Machine-learning estimates, not calculations

We ran estimated hybrid DFT (HSE06) on vanadium in an interstitial position adjacent to substitutional tellurium in C in Fd-3m and found that its binding energy of the complex (energy cost of separating the pair) for (Te_C–vanadium_i)^+3 formed from Te_C^+2 + vanadium_i^+1 is -0.93 eV.